Neural-network predictions for real and hypothetical materials (not simulated directly).

We ran ML-DFT-r2SCAN on the (210) facet of Al3Ni6Ag6Te6Mo4 in P4/m and found that its surface formation energy is 0.7 J m⁻².
We ran ML-r2SCAN with HSE06 band edges on substitutional Mn on the Si site in Y4BaSi5O17 in P2_1/m (defect formation energy minimized over growth conditions) (remark: further charges may be stable) and found that its formation energy with the Fermi level at midgap is 1.0 eV.